Estimated by a model fitted to DFT

[ML-HSE] alpha-aluminum(III) oxide, P–S complex (P_Al–S_O) (remark: shallow levels aren't counted): ε(0/-2) − E_v = 6.03 eV
[ML-HSE] h-BN (space group P63/mmc), Ti on B's site next to interstitial Ni (remark: shallow levels aren't counted): ε(0/-1) − E_v = 4.32 eV
[ML-HSE] argutite (germanium(IV) oxide), Cu–Fe complex (Cu_Ge–Fe_i) (remark: shallow levels aren't counted): ε(+1/0) − E_v = 1.36 eV
[estimated HSE] monoclinic zirconium(IV) oxide, Ba–Ta complex (Ba_Zr–Ta_Zr) (remark: shallow levels aren't counted): ε(-1/-2) − E_v = 4.94 eV
[surrogate HSE] low quartz (silicon(IV) oxide), Ge–Zn complex (Ge_Si–Zn_Si) (remark: shallow levels aren't counted): ε(-1/-2) − E_v = 2.82 eV
[ML-HSE] zircon-type hafnium(IV) silicate, Se–Zn complex (Se_O–Zn_Hf) (remark: shallow levels aren't counted): ε(0/-1) − E_v = 2.38 eV
[ML-estimated HSE] wurtzite AlN (space group P63mc), Mn on Al's site next to Se on N's site (remark: shallow levels aren't counted): ε(+2/+1) − E_v = 0.82 eV
[ML-HSE] wurtzite gallium mononitride, O–Mn complex (O_N–Mn_i) (remark: shallow levels aren't counted): ε(+1/0) − E_v = 3.08 eV
[surrogate HSE] hexagonal lanthanum sesquioxide, Ge–W complex (Ge_La–W_La) (remark: shallow levels aren't counted): ε(+3/+2) − E_v = 2.92 eV
[surrogate HSE] cubic diamond (carbon), F–Sc complex (F_C–Sc_C) (remark: shallow levels aren't counted): ε(0/-1) − E_v = 3.11 eV
[ML-HSE] germanium-I, Bi–Li complex (Bi_Ge–Li_i) (remark: shallow levels aren't counted): ε(+2/0) − E_v = 0.58 eV
[estimated HSE] monoclinic HfO2 (space group P21/c), Mn on Hf's site next to interstitial N (remark: shallow levels aren't counted): ε(-1/-2) − E_v = 3.17 eV
[ML-estimated HSE] zinc blende carborundum, Cl–Cu complex (Cl_Si–Cu_i) (remark: shallow levels aren't counted): ε(+4/+2) − E_v = 0.1 eV
[ML-predicted HSE] HfZrO4 (space group Pc), Fe on Hf's site next to N on O's site, an ordered alloy (remark: shallow levels aren't counted): ε(+4/+3) − E_v = 1.18 eV
[ML-predicted HSE] diamond cubic elemental silicon, Ag–C complex (Ag_Si–C_Si) (remark: shallow levels aren't counted): ε(0/-1) − E_v = 0.65 eV
[ML-predicted HSE] anatase titanium(IV) oxide (space group I41/amd, #141), F–Lu complex (F_O–Lu_Ti) (remark: shallow levels aren't counted): ε(+1/0) − E_v = 0.85 eV
[surrogate HSE] β-trisilicon tetranitride, As–C complex (As_N–C_i) (remark: shallow levels aren't counted): ε(-1/-2) − E_v = 4.06 eV
[ML-predicted HSE] zinc-blende InP (space group F-43m), Ti on In's site next to interstitial F (remark: shallow levels aren't counted): ε(+2/0) − E_v = 0.06 eV
[ML-estimated HSE] fluorite calcium difluoride, Hf–Co complex (Hf_Ca–Co_i) (remark: shallow levels aren't counted): ε(+4/+3) − E_v = 3.19 eV
[surrogate HSE] rock salt magnesium monoxide, Sn atom occupying a Mg lattice site neighboring an interstitial vanadium atom (remark: shallow levels aren't counted): ε(+3/+2) − E_v = 3.68 eV